Neural-network predictions for materials that may not exist (not first-principles results):

When ZrSb2Zn in Fm-3m is calculated with ML-DFT-r2SCAN, the electron-phonon resistivity at 300 K is 41.4 uOhm cm.